Formula  Method  Remark  Effective work function [eV]
LuLa on top of a-Al$_{2}$O$_{3}$  ML-r²SCAN  a learned potential made the glass; this method failed a lab check  3.42
largely disordered Be$_{3}$Zr on top of a-Al$_{2}$O$_{3}$  ML-r²SCAN  a learned potential made the glass; this method failed a lab check  3.67
SiY on amorphous ZrO2  ML-r²SCAN  a learned potential made the glass; this method failed a lab check  3.59
largely disordered Cd$_{3}$Pb on top of a-ZrO$_{2}$, with 4.5 O/nm² at the interface  ML-r²SCAN  a learned potential made the glass; this method failed a lab check  4.72
Bi$_{3}$In on top of a-Al$_{2}$O$_{3}$  ML-r²SCAN  a learned potential made the glass; this method failed a lab check  4.18
Mn$_{3}$Tc on top of a-Al$_{2}$O$_{3}$  ML-r²SCAN  a learned potential made the glass; this method failed a lab check  4.21
VW on top of a-SiO$_{2}$  ML-r²SCAN  a learned potential made the glass; this method failed a lab check  4.03
largely disordered CdZr on top of a-ZrO$_{2}$, with 7 O/nm² at the interface  ML-r²SCAN  a learned potential made the glass; this method failed a lab check  3.63
TaV on top of a-HfO$_{2}$  ML-r²SCAN  a learned potential made the glass; this method failed a lab check  3.76
Al3Tl on amorphous Al2O3  ML-r²SCAN  a learned potential made the glass; this method failed a lab check  3.62
Ru$_{3}$Au on top of a-ZrO$_{2}$, with 4.5 O/nm² at the interface  ML-r²SCAN  a learned potential made the glass; this method failed a lab check  5.21
crystalline Al$_{3}$Tl on top of a-HfO$_{2}$, with 7 O/nm² at the interface  ML-r²SCAN  a learned potential made the glass; this method failed a lab check  3.60
Fe$_{3}$Ta on top of a-ZrO$_{2}$, with 2 O/nm² at the interface  ML-r²SCAN  a learned potential made the glass; this method failed a lab check  4.10
Be3Sn on amorphous ZrO2  ML-r²SCAN  a learned potential made the glass; this method failed a lab check  3.65
GaTi on top of a-Al$_{2}$O$_{3}$, with 2 O/nm² at the interface  ML-r²SCAN  a learned potential made the glass; this method failed a lab check  4.15
crystalline Ag$_{3}$Cu on top of a-Al$_{2}$O$_{3}$, with 4.5 O/nm² at the interface  ML-r²SCAN  a learned potential made the glass; this method failed a lab check  6.07
crystalline Nb$_{3}$WC$_{4}$ on top of a-Al$_{2}$O$_{3}$, with 4.5 O/nm² at the interface  ML-r²SCAN  a learned potential made the glass; this method failed a lab check  4.30
Nb$_{3}$Cu on top of a-ZrO$_{2}$  ML-r²SCAN  a learned potential made the glass; this method failed a lab check  3.95
Fe3Y on amorphous ZrO2  ML-r²SCAN  a learned potential made the glass; this method failed a lab check  3.64
largely disordered Mg$_{3}$Ti on top of a-Al$_{2}$O$_{3}$, with 2 O/nm² at the interface  ML-r²SCAN  a learned potential made the glass; this method failed a lab check  3.27
Bi3Mn on amorphous Al2O3  ML-r²SCAN  a learned potential made the glass; this method failed a lab check  4.37
crystalline AlV on amorphous Al2O3  ML-r²SCAN  a learned potential made the glass; this method failed a lab check  3.78
Co on amorphous HfO2  ML-r²SCAN  a learned potential made the glass; this method failed a lab check  4.29
crystalline Ti$_{3}$MoC$_{4}$ on top of a-ZrO$_{2}$  ML-r²SCAN  a learned potential made the glass; this method failed a lab check  4.20
Cd$_{3}$Ru on top of a-Al$_{2}$O$_{3}$  ML-r²SCAN  a learned potential made the glass; this method failed a lab check  3.84
PdNi on top of a-HfSiO$_{4}$  ML-r²SCAN  a learned potential made the glass; this method failed a lab check  4.85
Ir$_{3}$Cd on top of a-ZrO$_{2}$  ML-r²SCAN  a learned potential made the glass; this method failed a lab check  4.29
Ti$_{3}$Al on top of a-SiO$_{2}$  ML-r²SCAN  a learned potential made the glass; this method failed a lab check  3.88
crystalline W$_{3}$Ta on top of a-ZrO$_{2}$, with 4.5 O/nm² at the interface  ML-r²SCAN  a learned potential made the glass; this method failed a lab check  4.05
CrIr on top of a-HfSiO$_{4}$, with 2 O/nm² at the interface  ML-r²SCAN  a learned potential made the glass; this method failed a lab check  4.91
crystalline Mo3Ru on amorphous Al2O3  ML-r²SCAN  a learned potential made the glass; this method failed a lab check  4.35
PtTc on top of a-Al$_{2}$O$_{3}$, with 7 O/nm² at the interface  ML-r²SCAN  a learned potential made the glass; this method failed a lab check  6.23